# Machine-learning estimates for real and hypothetical materials (not simulated directly)

Q: What does ML-HSE06+SOC give for Hg0.125Cd0.875S0.9375Se0.0625/Cd0.6875Mg0.3125S0.125Se0.875 on ZnTe(001) (remark: this method failed a lab check)?
A: The conduction-band offset (second layer minus the first layer) is 0.41 eV.

Task: estimate the ML-r²SCAN result for Ni3V2Se8 (space group Pbam).
Answer: effective hole mass 1.85 m₀

Q: What does ML-r²SCAN+rVV10 give for Cu2TiO4 (space group P4_322, #95)?
A: The formation energy from the elements is -1.82 eV per atom.

Q: What does ML-r²SCAN give for the (103) surface of Pb2Dy2O7 (space group P42/nmc)?
A: The γ_surf is 1.08 J m-2.

Q: What does ML-r²SCAN give for melt-quenched amorphous Al0.59La0.41O0.83N0.45 (remark: a learned potential made the glass)?
A: The static dielectric constant is 17.6.

Task: estimate the ML-r²SCAN result for the (001) GaAg2Au surface (space group I4/mmm, #139).
Answer: γ_surf 0.92 J m-2

Task: estimate the ML model of a dielectric-dependent hybrid+SOC result for the LaSc0.75Lu0.25O3/BiLuO3 interface, coherently strained to (001)-oriented BaSn0.5Ge0.5O3 (remark: this method failed a lab check).
Answer: conduction-band offset (second layer minus the first layer) -1.67 eV

Q: What does ML-r²SCAN give for the (210) HfRh2Si surface (space group Fm-3m, #225)?
A: The work function φ is 4.11 eV.

Q: What does ML-r²SCAN+U give for YCoAsPO8 (space group P-1, #2)?
A: The formation energy from the elements is -2.34 eV per atom.

Task: estimate the ML-r²SCAN result for samarium calcium oxoborate (Ca4SmO(BO3)3) (space group Cm, #8) (remark: 4f levels left out).
Answer: estimated band gap 5.10 eV

Task: estimate the ML-r²SCAN result for a-HfO2 covered by Nb3Sb (remark: a learned potential made the glass).
Answer: W_sep (unrelaxed) 1.19 J m-2

Q: What does ML-r²SCAN with HSE06 band edges give for TaC on ZnO(000-1) (remark: this method failed a lab check)?
A: The electron barrier height is -0.02 eV.

Q: What does ML-r²SCAN give for the (107) surface of Sr3Al2Ge3 (space group I4/mmm)?
A: The adsorption energy E_ads of H at the r2SCAN level is -0.51 eV.

Task: estimate the ML-r²SCAN with HSE06 band edges result for a NbAu2 contact on ZnO(10-10) (remark: this method failed a lab check).
Answer: electron barrier height -0.19 eV

Task: estimate the ML-r²SCAN+rVV10 result for SrV2O2F8 (space group C2/m, #12).
Answer: conduction-band effective mass 14.6 m₀

Q: What does ML-r²SCAN give for InAu2Cu (space group Cmmm, #65)?
A: The ħω_p is 8.11 eV.

Task: estimate the ML-r²SCAN result for Pd5Te2 (space group C2/c, #15).
Answer: average linear thermal expansion coefficient at 300 K 15.7 ×10⁻⁶ K⁻¹

Q: What does ML-HSE give for substitutional N on the O site (N_{O}) in Sr2H3B5O11 (space group C2, #5) (remark: further charges may be stable)?
A: The (+/0) charge transition level above the VBM is 0.86 eV.

Task: estimate the ML-RPBE result for the (20-21) Mn5Cu surface (space group P-6m2, #187).
Answer: chlorine adsorption energy calculated with the RPBE functional -1.54 eV

Task: estimate the ML-r²SCAN+rVV10 with HSE06 band edges result for a film of TiRu(110) on Ag3PSe4(010) (remark: this method failed a lab check).
Answer: electron barrier height 0.71 eV

Q: What does ML-r²SCAN give for a Re contact on α-Ga2O3(0001)?
A: The interfacial energy γ is 2.15 J m-2.

Q: What does ML-r²SCAN+rVV10 give for Co(0001) on RuO2(101) (rutile structure) (remark: this method failed a lab check)?
A: The W_sep is 2.82 J m-2.

Q: What does ML-r²SCAN give for the (100) surface of PtCu (space group P213)?
A: The work function φ is 5.17 eV.

Task: estimate the ML-r²SCAN+rVV10 with HSE06 band edges result for monolayer phosphorene on Rh(100) (remark: this method failed a lab check).
Answer: electron barrier height 0.38 eV

Task: estimate the ML-r²SCAN result for CaPdVO5 (space group P-1, #2) (remark: without LO-TO splitting).
Answer: highest Γ-point phonon frequency 876 cm-1

Task: estimate the ML-r²SCAN+rVV10 result for a HfW2(110)/cubic TaN(100) junction (remark: this method failed a lab check).
Answer: W_sep 4.05 J m-2

Q: What does ML-r²SCAN+rVV10 give for Bi(0001) on YAlO3(100) (orthorhombic perovskite structure) (remark: this method failed a lab check)?
A: The W_sep is 0.42 J m-2.

Q: What does ML-r²SCAN+rVV10 give for the (201) surface of Sr3CaTe4 (space group Cmmm)?
A: The ionisation energy is 4.73 eV.

Task: estimate the ML-r²SCAN result for a Fe3Si contact on GaAs(110).
Answer: interfacial energy γ 2.14 J m-2

Task: estimate the ML-r²SCAN+rVV10 result for amorphous Sb94Sn6 oxide (remark: a learned potential made the glass).
Answer: formation energy -1.44 eV per atom

Task: estimate the ML-HSE result for PZr8N4 (space group C2/m, #12).
Answer: estimated band gap 0.00 eV

Q: What does ML-HSE06+SOC give for Cd0.1875Mg0.8125S/Hg0.0625Mg0.9375S on InP(001) (remark: this method failed a lab check)?
A: The conduction-band offset (second layer minus the first layer) is -0.09 eV.